# Output of a DFT surrogate for materials that may not exist

ML-r²SCAN with hybrid band edges run on amorphous Ta₀.₉Sc₀.₁O₂.₄ deposited on Si (remark: a learned potential made the glass; this method failed a lab check) finished: conduction band offset of Ta₀.₉Sc₀.₁O₂.₄ with respect to Si = 0.67 eV
ML-r²SCAN with hybrid band edges run on amorphous Ge0.9Sc0.1O1.95 on 4H-SiC (remark: a learned potential made the glass; this method failed a lab check) finished: conduction band offset of Ge₀.₉Sc₀.₁O₁.₉₅ with respect to 4H-SiC = 0.09 eV
ML-r²SCAN with hybrid band edges run on amorphous TiₓSi₁₋ₓO₂ (x = 0.9) deposited on Ge₇Sn (remark: a learned potential made the glass; this method failed a lab check) finished: conduction band offset of Ti₀.₉Si₀.₁O₂ with respect to Ge₇Sn = 1.59 eV
ML-r²SCAN with hybrid band edges run on amorphous NdLaO₃ deposited on InGaAs₂ (remark: a learned potential made the glass; this method failed a lab check; 4f levels left out) finished: conduction band offset of NdLaO₃ with respect to InGaAs₂ = 2.61 eV
ML-r²SCAN with hybrid band edges run on amorphous Hf₀.₆Ho₀.₄O₁.₅₄N₀.₁₇ deposited on GaN (remark: a learned potential made the glass; this method failed a lab check; 4f levels left out) finished: conduction band offset of Hf₀.₆Ho₀.₄O₁.₅₄N₀.₁₇ with respect to GaN = 1.57 eV
ML-r²SCAN with hybrid band edges run on amorphous Lu2O3 on Ge (remark: a learned potential made the glass; this method failed a lab check) finished: conduction band offset of Lu₂O₃ with respect to Ge = 2.60 eV
ML-r²SCAN with hybrid band edges run on amorphous Ti₀.₆Sc₀.₄O₁.₈ deposited on 4H-SiC (remark: a learned potential made the glass; this method failed a lab check) finished: conduction band offset of Ti₀.₆Sc₀.₄O₁.₈ with respect to 4H-SiC = -0.27 eV
ML-r²SCAN with hybrid band edges run on amorphous Ti0.8Y0.2O1.9 on 4H-SiC (remark: a learned potential made the glass; this method failed a lab check) finished: conduction band offset of Ti₀.₈Y₀.₂O₁.₉ with respect to 4H-SiC = -0.41 eV
ML-r²SCAN with hybrid band edges run on amorphous Ta₀.₇Hf₀.₃O₂.₃₅ deposited on 4H-SiC (remark: a learned potential made the glass; this method failed a lab check) finished: conduction band offset of Ta₀.₇Hf₀.₃O₂.₃₅ with respect to 4H-SiC = 0.45 eV
ML-r²SCAN with hybrid band edges run on amorphous Ti₀.₉Sc₀.₁O₁.₉₅ deposited on ML WS₂ (remark: a learned potential made the glass; this method failed a lab check) finished: conduction band offset of Ti₀.₉Sc₀.₁O₁.₉₅ with respect to WS₂ = 0.11 eV
ML-r²SCAN with hybrid band edges run on amorphous Be₀.₉La₀.₁O₁.₀₅ deposited on GaN (remark: a learned potential made the glass; this method failed a lab check) finished: conduction band offset of Be₀.₉La₀.₁O₁.₀₅ with respect to GaN = 2.71 eV
ML-r²SCAN with hybrid band edges run on amorphous Sn₀.₈Sb₀.₂O₂.₁ deposited on GaN (remark: a learned potential made the glass; this method failed a lab check) finished: conduction band offset of Sn₀.₈Sb₀.₂O₂.₁ with respect to GaN = -1.12 eV